Surrogate-model predictions

A defect pair of a vacancy on the Sn sublattice and Cl incorporated on the O sublattice (V_Sn–Cl_O) in rutile tin dioxide in P42/mnm, #136 was studied in ML-predicted HSE, where its binding energy (positive if they attract) (Cl_O(+1) + v_Sn(-4) → Cl_O–v_Sn(-3)) equals 3.44 eV.
Within ML-HSE, F on O's site next to interstitial O in bixbyite In2O3 in Ia-3 is found to have a binding energy (positive if they attract) (Fermi level at mid-gap) of 0.21 eV.
A defect pair of the Cu interstitial and Te incorporated on the S sublattice (Cu_i–Te_S) in 2H-tungsten disulfide was studied in estimated HSE, where its binding energy (positive if they attract) (Te_S(0) + Cu_i(-1) → Te_S–Cu_i(-1)) equals 0.09 eV.
Within ML-estimated HSE, Y on Ga's site next to a vacancy of O in β-Ga2O3 in C2/m is found to have a binding energy (positive if they attract) (Y_Ga(0) + v_O(+2) → Y_Ga–v_O(+2)) of 0.21 eV.